Estimated by a model fitted to DFT

Crystal	Space group	Case	Method	Result
zircon-type HfSiO4	-	gallium diffusing interstitially, q=-1	surrogate HSE06	migration barrier 0.6 eV
alpha-Al2O3	-	oxygen-cobalt pair (O_i–Co_i)	ML-HSE06	E_bind (Co_i^•• + O_i^• -> (Co_i-O_i)^•••, positive means attraction) 0.08 eV
monoclinic ZrO2	-	titanium-indium pair (Ti_Zr–In_Zr)	ML-estimated HSE06	E_bind (In_Zr^• + Ti_Zr^× -> (In_Zr-Ti_Zr)^•, positive means attraction) 0.29 eV
wurtzite ZnO	No. 186	fluorine-selenium pair (F_i–Se_O)	ML-predicted HSE06	E_bind (Se_O^× + F_i′ -> (Se_O-F_i)′, positive means attraction) 0.16 eV